Output of a DFT surrogate (not calculations).

[ML-r²SCAN with HSE06 band edges] YIr on top of GaP(100) (remark: this method failed a lab check): electron barrier = 0.88 eV